Machine-learning estimates, not calculations

Crystal	Space group	System	Theory	Result
α-quartz SiO2	-	Zn in place of one Si atom beside Sr in place of one Si atom	ML-predicted HSE06	binding energy in the neutral charge state 3.07 eV
diamond cubic Si	Fd-3m	single Na interstitial in the first coordination shell of one Mn atom in an interstitial position	estimated HSE06	fixed-charge binding energy (q = +1) 0.26 eV
Ge-I	-	nearest-neighbor pair of Zn at a Ge site and Al at a Ge site	ML-predicted HSE06	binding energy with the Fermi level at mid-gap -0.78 eV
rutile SnO2	-	substitutional C on the O site with substitutional Ti on the Sn site as its nearest neighbour	surrogate HSE06	binding energy for C_O(+2) + Ti_Sn(0) → C_O–Ti_Sn(+2) 0.7 eV